None of the values below was calculated or measured; each is a machine-learned estimate of what the named method would yield. Some random noise has been added.

With the ML-predicted r2SCAN+rVV10 functional, the work of separation after relaxation for an overlayer of CuAu(101) on lithiophosphate-type Li3PO4(110) with 0.42 ML of F at the buried interface (remark: this method failed a lab check: a work of adhesion's change between two substrates) works out to 0.7 J/m2.
Note on a defect pair in SiGe (F-43m) with the Pt_Ge substitutional defect next to B substituting for Ge: pair binding energy (neutral charge states, negative if unbound) with ML-predicted HSE06 is 0.1 eV.
Estimated work of separation (relaxed, with the impurity staying on whichever surface gives the lower energy) for Ta(110) in contact with N-ended Ta2N(11-21) (ε-Fe2N structure) across an interface containing 3.9 O atoms per square nanometre (remark: not checked against measurements) (ML-predicted r2SCAN): 2.6 J/m².
Q: What is the ML-predicted HSE06 binding energy (cost of moving the two defects far apart, all species neutral) for Bi at a site normally held by Si next to the Sb-on-Si substitution in SiGe (F-43m)? A: 0.4 eV.
Checked the ML-predicted HSE06 total cluster binding energy for a vacancy whose nearest neighbours include one B and two Ga in germanium (remark: all defects neutral) and got 0.87 eV.
